These calculated values have been blurred a little, so none is exact.

For the crystalline MoC/HfSiO4 interface (remark: a learned potential made the glass), the unrelaxed work of separation at the approximate r²SCAN level of theory is 0.87 J/m².
This section concerns monolayer WSi2N4 in contact with NbSe2, whose unrelaxed work of separation in approximate r2SCAN+rVV10 is about 0.4 J/m².
Checked the approximate r²SCAN unrelaxed work of separation for crystalline MoTaC2 on amorphous Al2O3 with 7 O/nm² between them (remark: a learned potential made the glass) and got about 1.42 J/m².
The entry for Re3Mn on amorphous Al2O3 (remark: a learned potential made the glass) records the approximate r²SCAN unrelaxed work of separation as 2.10 J/m².
The predicted unrelaxed work of separation for the largely disordered PtTl/ZrO2 interface, with 2 interfacial O atoms per nm² (remark: a learned potential made the glass), using approximate r²SCAN, is about 1.84 J/m².
Here the unrelaxed work of separation for the crystalline MoTaN2/ZrO2 interface, with 7 interfacial O atoms per nm² (remark: a learned potential made the glass) is given by approximate r²SCAN as 4.04 J/m².
The approximate r2SCAN+rVV10 result for the unrelaxed work of separation of monolayer phosphorene in contact with W (111) (remark: the sheet didn't stay whole) is about 5.83 J/m².
In this work, the unrelaxed work of separation for monolayer WSSe (Se side down) on Pd(110) at the approximate r2SCAN+rVV10 level is about 0.9 J/m².
Evaluating the unrelaxed work of separation for monolayer WSSe (S side down) on Nb(100) (remark: the sheet didn't stay whole) with approximate r2SCAN+rVV10 gives about 3.39 J/m².
